Surrogate-model predictions

R-3c aluminum fluoride (11-20)/R3m germanium telluride (11-20) by surrogate r2SCAN+rVV10 => work of separation 0.3 J m-2
I4/mmm Ba2ZrO4(001)/Pa-3 MgSe2(100) by surrogate r2SCAN+rVV10 => work of separation 0.44 J m-2
film of ruthenium(0001) on C-terminated Ti3AlC(001) by surrogate r2SCAN+rVV10 (remark: this method has passed no lab check, and failed one on pairs that react) => work of separation 4.51 J m-2
Fm-3m Ir(111) on Pnma MoO3(100) by surrogate r2SCAN+rVV10 (remark: this method failed a lab check: work of separation) => work of separation 1.09 J m-2